- Al2SbAs in P-4m2, at 300 K: ML-r2SCAN+rVV10 heat-capacity-weighted relative anharmonic linewidth (% of phonon frequency) 0.27
- La4TiBi2TeIrS in P1, triclinic: ML-r2SCAN+rVV10 maximum Drude plasma frequency 1.33 eV